# A fitted model's guesses for known or invented materials (not calculations)

[ML-r²SCAN] Mo5 O17 Sr5 in Pnnm, molybdenum–strontium anti-site defect pair, charge: 0: formation energy of a close antisite pair = 4.1 eV
[ML-r²SCAN+rVV10 with HSE06 band edges] 4H SiC(11-20) covered by NaCl(100) [Fm-3m]: valence band offset ΔE_v (positive if lower in SiC) = -3.4 eV
[ML-r²SCAN] Au3 La1 Pd2 in P6/mmm: bulk modulus B = 132 GPa
[ML-HSE] Cu2 Mg1 Si1 Te4 in I-42m: estimated E_gap = 1.6 eV
[ML-r²SCAN] C7 Mo1 Y3 in Cmcm, neutral molybdenum vacancy, Mo-rich: defect formation enthalpy ΔH_f = 3.1 eV
[ML-r²SCAN] Mo1 Tc3 V2 in P6_3/mmc: estimated E_gap = 0.0 eV
[ML-r²SCAN] Ir3 P3 Ru1 Sb4 Zn1 in P-1 (remark: without LO-TO splitting): highest-frequency Γ mode without LO–TO splitting = 412 cm⁻¹
[ML-r²SCAN+rVV10 with HSE06 band edges] HoTl(100) [Pm-3m] on top of BaZrO3(110) [Pm-3m], fit 2 (remark: this method failed a lab check; 4f levels left out): electron injection barrier = 0.1 eV
[ML-r²SCAN] La2 Nb1 O10 Rb1 Ti2(10-10) surface in P6_3/mmc: ionization potential (IP) = 5.4 eV
[ML-r²SCAN] B2 La1 Ru1(111) surface in Pnma: surface formation energy = 1.5 J/m2
[ML-r²SCAN] C6H9N3O5 in P-1: electronic dielectric constant = 2.7
[ML-r²SCAN+rVV10 with HSE06 band edges] Li3TaO4(001) [C2/c] covered by AlGaN2(100) [Pmc2_1] [wurtzite (11-20)]: valence band offset ΔE_v (positive if lower in Li3TaO4) = 1.7 eV
[ML-r²SCAN] Sc4MoW3C8 in R3m: intrinsic resistivity at 300 K = 110 μΩ-cm
[ML-r²SCAN with HSE06 band edges] Ca2Ho4GeO10 in Pccn, Ca on Ho's site, in the growth that favours it most (remark: further charges may be stable): defect formation energy with E_F halfway between the VBM and CBM = -0.4 eV
[ML-r²SCAN+rVV10 with HSE06 band edges] Cd(10-10)/PtS2 monolayer (remark: this method failed a lab check): electron injection barrier = 0.7 eV
[ML-r²SCAN] Bi4 K5 S10 Sb1 in R-3c: α_V/3 at room temperature = 23 10⁻⁶/K
[ML-r²SCAN on a learned potential's paths] B3 Li1 Na1 Si1 in P6_3mc, migration of the sodium vacancy, path: the easiest: diffusion barrier = 0.5 eV
[ML-r²SCAN+rVV10] amorphous Al56Si27Hf17 oxide (remark: a learned potential made the glass): material density = 4.1 g cm⁻³
[ML-HSE] amorphous As42Sb13Se39S6 (remark: a learned potential made the glass): estimated energy gap excluding band tails = 2.0 eV
[ML-r²SCAN+rVV10] SrSc2O4 in Pnma, (210) surface: ionization potential (IP) = 5.3 eV
[ML-r²SCAN+rVV10] Ag1 Ba1 Bi2 Cu1(112) surface in P4/nmm: surface formation energy = 0.7 J/m2
[ML-HSE] TaO4 in Cc: estimated E_gap = 3.5 eV
[ML-r²SCAN+rVV10] a-B-Al-O-N (cation ratio B:Al = 51:49, N/(N+O) = 0.28) (remark: a learned potential made the glass): ΔE_f = -2.3 eV/atom
[ML-r²SCAN] GdB6 on GaAs(110): interface energy E_int = 1.0 J/m2
[ML-r²SCAN+rVV10] K1 Np1 O5 Ti1 in C2/c: estimated E_gap = 1.0 eV
[ML-r²SCAN+rVV10 with HSE06 band edges] CdS(100) [F-43m] covered by Cu3TaSe4(100) [P-43m], fit 2: valence band offset ΔE_v (positive if lower in CdS) = 0.2 eV
[ML-r²SCAN+rVV10] Al1 Ba3 Cl1 S4 in Pnma: electron band mass = 0.9 m_e
[ML-HSE] Mg5OS4 in P3m1, (01-12) surface, from the bulk band edges: ionization potential (IP) = 6.4 eV
[ML-r²SCAN] SrAg2Al3 in P6/mmm, (0001) surface: surface formation energy = 1.1 J/m2
[ML-HSE] F1 Fe1 O4 Sr3 in I4/mcm: electronic dielectric constant = 3.5
[ML-HSE06+SOC] In0.125Al0.75Ga0.125N/InGaN (In fraction 0.0625) heterojunction, (0001) orientation, at the in-plane lattice constant of GaN (remark: this method failed a lab check): valence band offset ΔE_v (positive if lower in In0.0625Ga0.9375N) = -0.4 eV
[ML-r²SCAN+rVV10 with HSE06 band edges] Ag2 Ge1 Hg1 Te4 in I-42m, lithium substitutional on mercury (remark: further charges may be stable): (0/-1) level relative to the valence band maximum = 0.0 eV